{"compound": "GeTe8As6Pd3", "space_group": "P2_1/m, no. 11", "method": "ML-r2SCAN", "formation energy with spin-orbit coupling [eV/atom]": -0.13}